Surrogate-model predictions

We ran ML-predicted HSE06 on the beryllium–yttrium complex (BeMg–YMg) in rock salt MgO and found that its association energy (positive means attraction) for (Be(Mg)–Y(Mg))⁻ formed from Be(Mg)⁻ + Y(Mg)⁰ is 1.06 eV.
When the silver–potassium complex (Ag(Zn)–Kᵢ) in zinc blende ZnS (space group F4̄3m) is calculated with ML-HSE06, the association energy (positive means attraction) for n-type limit, EF = Ec is 0.39 eV.
When Bi on Si's site next to interstitial Cl in diamond cubic Si (space group Fd-3m) is calculated with ML-estimated HSE06, the association energy (positive means attraction) for (Bi(Si)–Clᵢ)⁰ formed from Bi(Si)⁰ + Clᵢ⁰ is 0.58 eV.
When the sulfur–scandium complex (SO–ScGa) in β-Ga₂O₃ is calculated with estimated HSE06, the association energy (positive means attraction) for neutral pair from neutral constituents is -0.31 eV.
When Mo on Hf's site next to W on Hf's site in monoclinic HfO2 (space group P21/c) is calculated with ML-predicted HSE06, the association energy (positive means attraction) for (Mo(Hf)–W(Hf))²⁻ formed from Mo(Hf)⁻ + W(Hf)⁻ is 0.02 eV.
When the calcium–niobium complex (CaLa–NbLa) in rhombohedral perovskite AlLaO₃ is calculated with estimated HSE06, the association energy (positive means attraction) for neutral pair from neutral constituents is 3.91 eV.
We ran estimated HSE06 on As on O's site next to Ti on Si's site in Si2N2O (space group Cmc21) and found that its association energy (positive means attraction) for p-type limit, EF = Ev is 1.57 eV.
We ran surrogate HSE06 on the vacancy–vacancy complex (VGe–VGe) in rutile GeO₂ and found that its association energy (positive means attraction) for (V(Ge)–V(Ge))⁰ formed from V(Ge)⁰ + V(Ge)⁰ is 1.62 eV.
We ran ML-HSE06 on the magnesium–fluorine complex (Mg(La)–Fᵢ) in hexagonal La₂O₃ and found that its association energy (positive means attraction) for neutral pair from neutral constituents is 1 eV.
We ran surrogate HSE06 on the aluminum–arsenic complex (AlIn–AsIn) in zinc blende InP (space group F4̄3m) and found that its association energy (positive means attraction) for (Al(In)–As(In))⁰ formed from Al(In)⁰ + As(In)⁰ is 0.07 eV.
When the boron–carbon complex (BHf–CO) in ZrHfO₄ (space group Pc) (ordered alloy) is calculated with ML-predicted HSE06, the association energy (positive means attraction) for (B(Hf)–C(O))⁵⁺ formed from B(Hf)⁻ + C(O)⁶⁺ is 4.19 eV.
When the vacancy–carbon complex (V(O)–Cᵢ) in α-quartz SiO₂ is calculated with surrogate HSE06, the association energy (positive means attraction) for neutral pair from neutral constituents is 2.25 eV.
When C on Be's site next to Ga on Be's site in wurtzite BeO (space group P63mc) is calculated with estimated HSE06, the association energy (positive means attraction) for (C(Be)–Ga(Be))⁻ formed from C(Be)⁰ + Ga(Be)⁻ is 2.32 eV.
When the germanium–iodine complex (GeSi–IC) in zinc blende SiC is calculated with ML-estimated HSE06, the association energy (positive means attraction) for (Ge(Si)–I(C))⁺ formed from Ge(Si)⁰ + I(C)⁺ is -0.03 eV.
We ran ML-predicted HSE06 on the calcium–phosphorus complex (CaMo–PS) in molybdenite (MoS₂) (space group P6₃/mmc) and found that its association energy (positive means attraction) for p-type limit, EF = Ev is 1.24 eV.
We ran ML-predicted HSE06 on In on Sn's site next to S on O's site in rutile SnO2 (space group P42/mnm) and found that its association energy (positive means attraction) for (In(Sn)–S(O))³⁺ formed from In(Sn)⁻ + S(O)⁴⁺ is 2.38 eV.